Working with Sr0.98Eu0.02? Remember its ML-estimated elastic constant c44 is 9 GPa.